Estimates, from a fitted model

Table. ML-estimated E_g [electron volts].
DySeClO3: 4.84
Mg0.9Cd0.1SiAs2: 1.94
Ba0.4Sr0.6CeO3: 3.86
Ce0.9La0.1O2: 3.16
RbZnCl3: 6.17
Ga2ZrBaSe6: 1.90
Cs3Be2Ge3B9S23: 3.10
Cr7(MoO4)6 [P-1]: 1.12
NiS0.7Se0.3: 0.06
SbTeAs0.96P0.04Se2: 0.69
FeCuP2O7: 1.75
ReTe2Br0.1Cl11.9: 1.81
Pm2Se3: 1.83
CsBa2Ta3O10: 3.62
lithium aluminum disulfide (LiAlS2): 4.84
Sr3NdNb3O12: 4.19
RuPb3O4: 1.27
In0.06Si0.94: 0.82
Na0.36K0.64AsSe2: 1.90
K2ZnH8S2O12: 6.70
CsDy2Cl7: 6.33
BiPSe3: 1.05
K1.82H0.1O0.9N0.18: 1.68
CsY1.85Sc0.15Ag3Te5: 1.18